Cr5Ga6As8Pd27Rh6 (space group P31m) / ML-HSE / estimated band gap: 0.00 eV
LiSr2BiSe (space group P63/mmc) / ML-HSE / estimated band gap: 1.34 eV
Ag2UO2(SO3)2 (space group P21/c) / ML-HSE / estimated band gap: 3.31 eV
C15H17N3OS (space group P-1) / ML-HSE / estimated band gap: 3.73 eV
LiY6TlZn3F28 (space group R3c) / ML-DD-r2SCANH with spin-orbit coupling / estimated band gap: 8.27 eV
Ge4Te3Se (space group P-1) / an ML model of an optimally tuned hybrid with spin-orbit coupling / estimated band gap: 0.67 eV
BaZnAsH (space group P4/nmm) / ML-HSE06+D3 / estimated band gap: 0.94 eV
Sn5SbTe4 (space group I4/m) / ML-HSE / estimated band gap: 0.00 eV